Estimates from a network trained on simulations for known or invented materials (not first-principles results).

a-(SiO2)0.758(B2O3)0.174(Al2O3)0.05(Na2O)0.019
functional: ML-DFT (r2SCAN)
remark: a learned potential made the glass
static relative permittivity: 4.00

a-(SiO2)0.579(MgO)0.368(B2O3)0.053
functional: ML-DFT (r2SCAN)
remark: a learned potential made the glass
static relative permittivity: 5.83

a-In0.7La0.3O1.147N0.235
functional: ML-DFT (r2SCAN)
remark: a learned potential made the glass
static relative permittivity: 20.2

a-Si27C48H25 (at.%, mass density 2.102 g cm⁻³)
functional: ML-DFT (r2SCAN)
remark: a learned potential made the glass
static relative permittivity: 7.6

a-(ZrO2)0.61(B2O3)0.13(SiO2)0.26
functional: ML-DFT (r2SCAN)
remark: a learned potential made the glass
static relative permittivity: 12.7

a-Ge41P17S42
functional: ML-DFT (r2SCAN)
remark: a learned potential made the glass
static relative permittivity: 16.0

a-(ZnO)0.837(Sc2O3)0.163
functional: ML-DFT (r2SCAN)
remark: a learned potential made the glass
static relative permittivity: 15.0

a-In0.6Ba0.4O1.15N0.1
functional: ML-DFT (r2SCAN)
remark: a learned potential made the glass
static relative permittivity: 15.8

amorphous Si45Hf23La17Al15 oxynitride with 8% N
functional: ML-DFT (r2SCAN)
remark: a learned potential made the glass
static relative permittivity: 11.1

a-As64Se36
functional: ML-DFT (r2SCAN)
remark: a learned potential made the glass
static relative permittivity: 12.6

a-Al0.65La0.35O1.39N0.073
functional: ML-DFT (r2SCAN)
remark: a learned potential made the glass
static relative permittivity: 14.7

a-(ZnO)0.448(HfO2)0.402(In2O3)0.149
functional: ML-DFT (r2SCAN)
remark: a learned potential made the glass
static relative permittivity: 16.7

a-Y26S74
functional: ML-DFT (r2SCAN)
remark: a learned potential made the glass
static relative permittivity: 15.2

a-Si0.89Y0.06Al0.05O1.034N0.607
functional: ML-DFT (r2SCAN)
remark: a learned potential made the glass
static relative permittivity: 6.51

a-Ta51B20H29 (mass density 2.405 g cm⁻³)
functional: ML-DFT (r2SCAN)
remark: a learned potential made the glass
static relative permittivity: 16.6

amorphous P86W8Ge6 oxide
functional: ML-DFT (r2SCAN)
remark: a learned potential made the glass
static relative permittivity: 6.07

a-(B2O3)0.84(P2O5)0.1(Li2O)0.06
functional: ML-DFT (r2SCAN)
remark: a learned potential made the glass
static relative permittivity: 4.00

a-(HfO2)0.81(Al2O3)0.101(P2O5)0.089
functional: ML-DFT (r2SCAN)
remark: a learned potential made the glass
static relative permittivity: 13.8

amorphous Al51Si43Y6 oxide
functional: ML-DFT (r2SCAN)
remark: a learned potential made the glass
static relative permittivity: 6.60

amorphous Ta45Ga27Y15Nb13 oxide
functional: ML-DFT (r2SCAN)
remark: a learned potential made the glass
static relative permittivity: 16.6

amorphous Al95Ni5 oxide
functional: ML-DFT (r2SCAN)
remark: a learned potential made the glass
static relative permittivity: 8.7

a-(ZnO)0.48(SnO2)0.35(GeO2)0.17
functional: ML-DFT (r2SCAN)
remark: a learned potential made the glass
static relative permittivity: 13.3

a-(ZrO2)0.703(Al2O3)0.099(HfO2)0.198
functional: ML-DFT (r2SCAN)
remark: a learned potential made the glass
static relative permittivity: 20.5

amorphous Zr77Na23 oxide
functional: ML-DFT (r2SCAN)
remark: a learned potential made the glass
static relative permittivity: 20.3